Estimates from a network trained on simulations for real and hypothetical materials

We ran ML-DFT-HSE06 on monoclinic InAgSrSe₃ [P2₁/m] and found that its electronic dielectric constant is 7.1. We ran ML-r2SCAN+rVV10 with HSE06 band edges on the cubic barium fluoride (110)/orthorhombic barium magnesium fluoride (010) interface and found that its hole barrier from BaF₂ into BaMgF₄ is 0.7 eV. We ran ML-r2SCAN with HSE06 band edges on substitutional Nb on the Zr site (NbZr) in tetragonal Zr₃GeO₈ [I4̄2m] (remark: further charges may be stable) and found that its (+/0) donor level above the valence band is 3.7 eV. We ran ML-r2SCAN with HSE06 band edges on substitutional Fe on the Li site (FeLi) in monoclinic GaLi₃K₂O₄ [P2₁/c] (under the most favorable growth conditions for the defect) (remark: further charges may be stable) and found that its defect formation energy E^f for a mid-gap Fermi level is 1.0 eV.